Approximate values from a learned model for possibly hypothetical materials:

With ML-r²SCAN with HSE06 band edges, we obtain for an Au5Sn contact on 4H-SiC (000-1) (remark: this method failed a lab check) a φ_Bn of 1.2 eV. With ML-r²SCAN, we obtain for CaRhPN (space group P4/nmm) a shear modulus of 82 GPa. With ML-r²SCAN, we obtain for the CrMn6Cu(102) surface (space group P4/mmm) an O adsorption energy (r2SCAN) of -1.7 eV. With ML-r²SCAN+rVV10 with HSE06 band edges, we obtain for I4/mmm Ca4Sb2O(001) on P63/mmc AgAlO2(11-20) a valence band offset E_v(film) − E_v(substrate) of 2.4 eV. Calculations on SrCa2SeAu4 (space group R-3m) with ML-r²SCAN yield a shear modulus of 18 GPa. Calculations on amorphous hafnium aluminum germanium silicon oxynitride (Al/(Hf+Al+Ge+Si) = 0.14, Ge/(Hf+Al+Ge+Si) = 0.08, Si/(Hf+Al+Ge+Si) = 0.05, N/(N+O) = 0.33) with ML-r²SCAN+rVV10 (remark: a learned potential made the glass) yield a mass per unit volume of 8.5 g/cm^3. Calculations on the Na3La6Mg3Nb2Os3O26(110) surface (space group P21/c) with ML-r²SCAN yield an E_surf of 1.3 J m⁻². Calculations on the (102) surface of KRbHgGeTe4 (space group I-42m) with ML-r²SCAN+D4 yield an E_surf of 0.3 J m⁻².